Estimates, from a fitted model

For each compound: ML-estimated formation enthalpy [eV/atom]; ML-estimated incompressibility [gigapascals]; ML-estimated total thermal conductivity [W/(cm K)]; ML-estimated Debye temperature [kelvins]; ML-estimated Youngs modulus [GPa]
ScTl3 | -0.24 55 0.36 133 39.9
Eu0.926Ca0.074O | -3.16 110 0.022 349 134
ZnPrO3 | -2.74 160 0.030 401 159
Ba2AsHO5 | -2.41 61 0.018 298 73
HoCN2F | -1.78 110 0.030 388 120
CrGaCu2 | -0.08 120 0.31 299 116
niobium ruthenium oxide (NbRuO4) | -2.08 240 0.056 524 234
In3Pb7 | -0.03 38 0.18 102 28.2
NaH2IO | -1.20 16 0.012 191 18.7
KCuS | -0.88 31 0.021 262 43.6
magnesium palladium selenide (MgPdSe3) | -0.67 49 0.028 228 55
cesium chromium oxide (Cs8CrO7) | -1.65 22 0.0067 139 21.4
lithium iridium fluoride (Li2IrF6) | -2.36 47 0.026 335 65
scandium telluride (Sc7Te10) | -1.42 42 0.019 238 67
Sr2Mg2Ni2WO9 | -2.51 140 0.025 457 178
SAl2 | -0.62 66 0.26 465 91
Ca2Zn4PtAs2O5 | -1.74 90 0.017 312 96
K2Ag10Te3S3 | -0.35 39 0.0022 150 32.8
Al2MoO6 | -2.74 210 0.09 791 327
Pd-Cu compound PdCu2 | -0.11 160 2.2 307 130
CaIF | -3.03 24 0.023 207 36.2
GaZnYb | -0.49 61 0.19 254 91
vanadium tin oxide (V2SnO7) | -2.19 50 0.054 379 78
BMoF (Cmcm) | -1.23 180 0.29 522 246